Machine-learning estimates, not calculations

V6Si5(011) [Ibam]/Ba4As2O(110) [I4/mmm] stack by ML-estimated r2SCAN+rVV10 (remark: this method failed a lab check: work of separation) => ideal work of separation 1.41 J/m2
ZnIn2Se4(100) [I-4]/BaTiO3(100) [P4mm] stack by ML-estimated r2SCAN+rVV10 => ideal work of separation 0.32 J/m2
Pm-3m NbIr3(100) on Pm-3m TbMg(110) by ML-estimated r2SCAN+rVV10 => ideal work of separation 4.28 J/m2
BaPbO3(110) [Imma]/CuAlTe2(103) [I-42d] stack by ML-estimated r2SCAN+rVV10 => ideal work of separation 1.41 J/m2
TbHg(100) [Pm-3m]/Nb3B4(001) [Immm] stack by ML-estimated r2SCAN+rVV10 => ideal work of separation 3.45 J/m2
Ta5Si3(110) [I4/mcm]/GeO2(10-11) [P3121] stack by ML-estimated r2SCAN+rVV10 (remark: this method failed a lab check: work of separation) => ideal work of separation 3.39 J/m2
LaScO3(111) [Pnma]/LaBr3(10-10) [P63/m] stack by ML-estimated r2SCAN+rVV10 => ideal work of separation 0.5 J/m2
TiAl(101) [P4/mmm]/Y2BiO2(101) [I4/mmm] stack by ML-estimated r2SCAN+rVV10 => ideal work of separation 1.61 J/m2
Ta2C(01-11) [P-3m1]/Ta2GaC(0001) [P63/mmc] stack by ML-estimated r2SCAN+rVV10 => ideal work of separation 5.25 J/m2
TiSb2(110) [I4/mcm]/InGaP2(100) [P-4m2] [zincblende (110)] stack by ML-estimated r2SCAN+rVV10 (remark: this method failed a lab check: work of separation) => ideal work of separation 1.24 J/m2
Pm-3m TbHg(100) on P-3m1 SnS2(0001) by ML-estimated r2SCAN+rVV10 (remark: this method failed a lab check: work of separation) => ideal work of separation 4.28 J/m2
P63/mmc Ti3Al(0001) on Pm-3m NdB6(111) by ML-estimated r2SCAN+rVV10 => ideal work of separation 3.76 J/m2
HoHg(111) [Pm-3m]/RbYS2(10-14) [R-3m] stack by ML-estimated r2SCAN+rVV10 (remark: this method failed a lab check: work of separation) => ideal work of separation 1.08 J/m2
AgBr(110) [Fm-3m]/LaScO3(100) [Pnma] stack by ML-estimated r2SCAN+rVV10 => ideal work of separation 1.08 J/m2
Pnma IrSi(101) on P42/mnm MnO2(110) by ML-estimated r2SCAN+rVV10 (remark: this method failed a lab check: work of separation) => ideal work of separation 2.11 J/m2
TiSi2(010) [Cmcm]/SiGe(110) [F-43m] stack by ML-estimated r2SCAN+rVV10 (remark: this method failed a lab check: work of separation) => ideal work of separation 2.47 J/m2